Approximate values: calculated results with some random noise added.

The entry for Pm-3m SrTiO3(110) on R-3c PrAlO3(10-14) (remark: 4f levels left out) records the approximate r2SCAN+rVV10 with HSE06 band edges conduction band lineup (film measured from the substrate) as -2.60 eV.
The approximate HSE06 value of the (0/-) defect level below the bottom of the conduction band for a substitutional Al impurity next to a substitutional B impurity in carbon (C) (Fd$\bar{3}$m) is 3.0 eV.
For a system consisting of In0.8125Al0.1875As0.625P0.375/In0.6875Al0.1875Ga0.125P on InP(001), the approximate HSE06+SOC conduction band lineup (second layer measured from the first layer) is about 0.05 eV.
Applied to Al-site C next to Al-site Mg in alpha-alumina (R$\bar{3}$c), approximate HSE06 gives the (3+/2+) defect level above the top of the valence band as 0.4 eV.
What does approximate PBE0 give for the (+/0) defect level above the top of the valence band of O-site N next to a Cu interstitial defect in baddeleyite-type hafnium oxide? about 3.10 eV.
